Estimates from a network trained on simulations for materials that may not exist (not first-principles results):

When the crystalline Ni3Mo/amorphous HfO2 interface is calculated with ML-DFT-r2SCAN (remark: a learned potential made the glass), the unrelaxed work of separation is 2.25 J/m². When the Sc3Au/amorphous ZrO2 interface is calculated with ML-DFT-r2SCAN (remark: a learned potential made the glass), the unrelaxed work of separation is 4.51 J/m². We ran ML-DFT-r2SCAN on the CoIr/amorphous HfO2 interface (remark: a learned potential made the glass) and found that its unrelaxed work of separation is 2.12 J/m². When the crystalline RuTa/amorphous SiO2 interface is calculated with ML-DFT-r2SCAN (remark: a learned potential made the glass), the unrelaxed work of separation is 2.23 J/m². When the largely disordered LuTa/amorphous ZrO2 interface is calculated with ML-DFT-r2SCAN (remark: a learned potential made the glass), the unrelaxed work of separation is 5.00 J/m². When the crystalline LaVC2/amorphous Al2O3 interface, interfacial oxygen 4.5 nm⁻² is calculated with ML-DFT-r2SCAN (remark: a learned potential made the glass), the unrelaxed work of separation is 2.55 J/m². We ran ML-DFT-r2SCAN on Nb3Mg on amorphous ZrO2 (remark: a learned potential made the glass) and found that its unrelaxed work of separation is 2.43 J/m². When Hf3Lu on amorphous Al2O3 is calculated with ML-DFT-r2SCAN (remark: a learned potential made the glass), the unrelaxed work of separation is 3.86 J/m².